Values estimated by a neural network for possibly hypothetical materials:

Mn₃Hf₂Ge [P6₃/mmc, #194] by ML-r²SCAN => paramagnetic Curie temperature θp -1011 K
SnSrBa [Pnma, #62] by ML-r²SCAN => max. phononic bandgap width 2 cm^-1
Au₃BiV₁₀TiO₃₃ [P3m1, #156] by ML-r²SCAN => cell volume per atom 15.5 Å3/atom
BiCrO3 [C2/c] by ML-r2SCAN+U => ωLO,max at Γ 680 cm^-1
titanium(IV) oxide [P2₁/c, #14], Cl-for-O substitution (Cl_O), in the growth regime where the defect forms most readily by ML-r2SCAN with HSE06 band edges (remark: further charges may be stable) => ΔEf(q = 0) with the Fermi energy at the VBM 2.78 eV
SiNi₅Sn₆ [Cm, #8] by ML-r²SCAN => largest principal plasma frequency 4.85 eV
CdTlNaF₆ [P4₂nm, #102] by ML-r2SCAN shifted to the HSE06 gap => birefringence in the long-wavelength limit 0.032
NiGa₁₆Zn₇Al₂ [P3̄m1, #164] by ML-r²SCAN => ε1 at 633 nm -33.3
dibarium trisilicate [P2₁/c, #14], neutral Si vacancy defect (v_Si), μ_Si at the Si-rich limit by ML-r²SCAN => change in net magnetic moment 0.02 μ_B
P21/m NbSe3(10-1) on Pn-3m Cu2O(110), fit 2 by ML-r2SCAN+rVV10 => interface dipole barrier 0.54 eV
ordered TiIn₀.₅Al₀.₅ [P4/mmm, #123] by ML-r²SCAN => interband ε2 at 0.5 eV 38.3
TiCu3 [Pmmn] by ML-r²SCAN => unscreened plasma energy of the conduction electrons 3.81 eV
Cu₃Ca₄Ti [I4/mmm, #139] by ML-r²SCAN => cohesive energy per atom with spin-orbit coupling (SOC) 3.09 eV atom⁻¹
NbUB₂ [Cmcm, #63] by ML-r²SCAN => upper limit of the phonon spectrum 703 cm^-1
CuC₄NH₃I [P1̄, #2] by ML-r2SCAN+rVV10 shifted to the HSE06 gap => ideal solar conversion efficiency of a 0.5 micron thick PV cell without phonon-assisted absorption 20.6 %
Al₄HgTe₂Se [P2/m, #10], neutral Al vacancy defect (v_Al) by ML-r2SCAN+rVV10 => total magnetic moment change ΔM upon vacancy formation 0.002 μ_B
Ca8PbCu7F32 [P2] by ML-r2SCAN+U shifted to the HSE06 gap => α_dir(589 nm) 0.0 per μm
Ga₂O₂CN₂ [P3̄m1, #164] by ML-r²SCAN => optical reflectivity at photon energies below Eg 0.098
YNdCs₂Te₄ [P2/m, #10] by ML-r²SCAN => electron polaron binding energy 33 meV
calcium orthosilicate [Fddd, #70] by ML-r²SCAN => energy of zero-point lattice vibrations 77 meV atom⁻¹
YGeTi [P1] by ML-r²SCAN => worst-axis resistivity scaling figure of merit ρ0 × λ 87 ×10⁻¹⁶ Ω m²
Cd₅Pd₃Na [P4/nmm, #129] by ML-r²SCAN => total DOS at the Fermi energy 0.333 per eV per atom
GaTc₃Sc₂ [P6₃/mmc, #194] by ML-r²SCAN => interband ε2 at 5 eV 8.11
Li(110) on ZrO2(001) (tetragonal zirconia structure) by ML-r2SCAN+rVV10 (remark: this method failed a lab check) => work of adhesion (lesser of the work of separation and twice the metal surface energy) 1.12 J m-2